Rough figures, taken from calculations and perturbed at random

Compound  Space group  Case  Theory  Remark  Result
beta-Si3N4  P63/m  single B atom replacing Si immediately neighbouring the Ti_Si substitutional defect  approximate HSE06  -  -1/-2 ionization level above the VBM 3.96 eV
monoclinic HfO2  P21/c  Li_i defect and the N_O substitutional defect side by side  approximate HSE06  -  complex binding energy, N_O(+2) + Li_i(+1) → N_O–Li_i(+3) -0.88 eV
wurtzite ZnO  -  Li_Zn substitutional defect directly beside substitutional N on the O site  approximate HSE06  the host may rearrange around Li_Zn–N_O(+2); Li_Zn probably holds its hole too weakly here; the host may rearrange around N_O(+3)  defect-pair binding energy for Li_Zn(-1) + N_O(+3) → Li_Zn–N_O(+2) 2.3 eV
low quartz (SiO2)  -  B_Si substitutional defect adjacent to C occupying one O site  approximate HSE06  -  +1/0 thermodynamic level below the CBM 3.97 eV
CaF2  Fm-3m  La migration by the interstitial mechanism, fluorite-type, charge +3  approximate r2SCAN  -  hopping barrier for long-range diffusion (in all three dimensions) 3.19 eV
cubic In2O3  -  extra, interstitial H atom beside C in place of one O atom  approximate HSE06  the host may rearrange around C_O–H_i(+5); C_O–H_i(+5) may not be converged; C_O(+6) may not be converged  binding energy (positive if they attract) (Fermi level at mid-gap) -1.3 eV
2H-WSe2  P63/mmc  complex of Nb in place of one W atom and P replacing a Se atom  approximate HSE06  -  reaction energy gain for Nb_W(-1) + P_Se(0) + h⁺ → Nb_W–P_Se(0) -0.21 eV
MgO  Fm-3m  Ga on Mg's site next to Li on Mg's site  approximate HSE06  -  complex binding energy for total charge 0 0.66 eV
4H-SiC  -  boron-on-silicon substitution next to a vanadium-on-silicon substitution  approximate DFT-HSE06  -  E_bind for B_{Si}[-] + vanadium_{Si}[0] ⇌ (B_{Si}-vanadium_{Si})[-] (positive if bound) 0.29 eV
wurtzite GaN  P63mc  F interstitial beside Mg in place of one Ga atom  approximate HSE06  Mg_Ga–F_i can rearrange into a lower defect  -1/-2 level relative to the VBM 1.28 eV
baddeleyite (ZrO2)  -  La on Zr's site next to Y on Zr's site  approximate HSE06  the host may rearrange around La_Zr–Y_Zr(+2); the host may rearrange around La_Zr–Y_Zr(+1)  energy of the +2/+1 transition above the valence band top 0.51 eV
β-Ga2O3  -  Ti substituting for Ga adjacent to F substituting for O  approximate HSE06  -  neutral-state association energy -0.16 eV
zinc-blende InP  F-43m  nearest-neighbour configuration of Zn on the In sublattice and a single P vacancy  approximate HSE06  -  binding energy (positive if they attract) (Fermi level at mid-gap) 0.3 eV
sapphire (Al2O3)  -  nearest-neighbor pair of Ti replacing an Al atom and Ga substituting for Al  approximate HSE06  -  binding energy, neutral complex from neutral partners 0.25 eV
wurtzite AlN  P63mc  B_Al-Li_Al pair  approximate HSE06  -  pair binding energy at total charge -1 0.43 eV
bixbyite Y2O3  -  nearest-neighbor pair of Hf at an Y site and Hf substituting for Y  approximate HSE06  -  pair binding energy at total charge +2 -0.33 eV
Sc2O3  Ia-3  Hf interstitial in charge state +4, bixbyite  approximate HSE06  In r2SCAN another form that isn't compact lies up to 0.1 eV below the one that the barrier counts from  hopping barrier for long-range diffusion (in all three dimensions) 2.6 eV
InGaZnO4  P2/m  nearest-neighbour configuration of N substituting for O and F substituting for O, an ordered alloy  approximate HSE06  the host may rearrange around N_O(+2)  binding energy (positive if they attract) (F_O(+1) + N_O(+2) → F_O–N_O(+3)) -0.63 eV
SnO2  P42/mnm  Al migration by the interstitial mechanism, rutile, charge +3  approximate r2SCAN  -  migration barrier (along [0 0 1]) 0.15 eV
BN  F-43m  Co_int carrying total charge +1, zinc-blende, unpaired electrons: 2  approximate r2SCAN  -  migration enthalpy (in all three dimensions) 1.94 eV
HfZrO4  Pc  W_Hf substitutional defect directly beside a vacant Zr site, an ordered alloy  approximate HSE06  some electrons of W_Hf–v_Zr(-7) may be the host's own; W_Hf–v_Zr(-7) may not be converged; some electrons of W_Hf–v_Zr(-8) may be the host's own; W_Hf–v_Zr(-8) may not be converged; the host may rearrange around W_Hf–v_Zr(-8); a level of W_Hf–v_Zr may be missing  energy of the -7/-8 transition above the valence band top 5.54 eV
diamond  -  substitutional As on the C site directly beside N occupying one C site  approximate HSE06  -  ε(+1/0) − E_V 3.19 eV
GeO2  P3121  -1 state of As interstitial, α-quartz  approximate r2SCAN  -  long-range migration barrier (at least along [0 0 1]) 1.17 eV
zinc-blende GaP  F-43m  interstitial H atom with one S atom in place of a host P atom as its nearest neighbour  approximate HSE06  -  E(+2/0) − E_VBM 0.88 eV
silicon  -  complex of a Te_Si substitution and interstitial fluorine  approximate HSE06  -  binding energy of the complex formed via Te_Si(+1) + F_i(-1) → Te_Si–F_i(0) 1.15 eV
ZnTe  F-43m  vacancy on the zinc site  approximate HSE06  -  ε(-1/-2) − E_V 0.3 eV